Formula	Theory	Remark	Density [g/cm³]
non-crystalline CaZrCu (atomic ratio Ca:Zr:Cu = 72:18:10)	ML-DFT (r2SCAN)	a learned potential made the glass	2.3
amorphous Ge53Ni29La18 oxynitride with 28% N	ML-r²SCAN+rVV10	a learned potential made the glass	5.3